Estimates, from a fitted model

For each compound: ML-estimated optical dielectric constant; ML-estimated volume per atom [Å³ per atom]; ML-estimated bulk modulus [GPa]; ML-estimated highest phonon frequency [THz]; ML-estimated Debye temperature [kelvin]
Al<sub>0.94</sub>Ga<sub>0.06</sub>N = 4.21, 10.52, 208, 23, 920
K<sub>3</sub>InAs<sub>2</sub> = 6.5, 33.2, 20.7, 6.5, 190
Ba3Nb2CdO9 = 4.63, 14.43, 133, 24, 390
BaNi<sub>2</sub>SnS<sub>4</sub> = 9.4, 21.0, 48.4, 11, 270
Fe0.86Cu0.14Cr2S4 = 12.0, 17.64, 84, 12, 380
LuInN<sub>2</sub> = 7.2, 12.96, 175, 16, 430
SmTiN<sub>3</sub> = 11.3, 11.76, 191, 25, 520
LaMn<sub>0.85</sub>Cd<sub>0.15</sub>AsO = 8.4, 19.27, 71, 13, 280
AgCl<sub>0.1</sub>Br<sub>0.9</sub> = 4.61, 24.1, 39.5, 3.5, 150
Zr<sub>3</sub>PbS<sub>7</sub> = 7.8, 23.4, 45.9, 11, 250
SeF<sub>4</sub> (selenium tetrafluoride) = 2.45, 15.68, 10.8, 23, 180
NdTaS4 = 8.9, 21.7, 77, 12, 270
Fe2Mn3Se8 = 12.4, 20.2, 43.8, 7.9, 240
Si<sub>3</sub>Se<sub>0.03</sub>N<sub>3.97</sub> (Fd-3m) = 4.75, 8.46, 295, 30, 1200